Machine-learning estimates (not first-principles results).

K2Se(111) [Fm-3m]/ZnCdTe2(100) [P-4m2] [zincblende (110)] junction by ML-r²SCAN+rVV10 with HSE06 band edges -> conduction-band offset (K2Se minus ZnCdTe2) 1.67 eV
BeS(110) [F-43m]/CuScS2(11-20) [P3m1] junction by ML-r²SCAN+rVV10 with HSE06 band edges -> conduction-band offset (BeS minus CuScS2) 0.83 eV